Surrogate-model predictions

With ML-predicted HSE06, we obtain for the first-neighbour pair formed by La on the Hf sublattice and an interstitial Cr atom in HfO2 (space group Pca21) a binding energy of the pair in charge state -1 of 0.38 eV.

Calculations on a single N atom replacing O with interstitial Cl as its nearest neighbour in corundum (Al2O3) with ML-predicted HSE06 yield a pair binding energy for a Fermi level at mid-gap of 1.07 eV.

With ML-HSE06, we obtain for As on O's site next to B on Si's site in α-quartz SiO2 (space group P3221) (remark: shallow levels aren't counted) a +2/+1 thermodynamic level (from VBM) of 1.38 eV.

With surrogate r2SCAN, we obtain for C interstitial in the +2 charge state in monoclinic ZrO2 a migration barrier of 1.24 eV.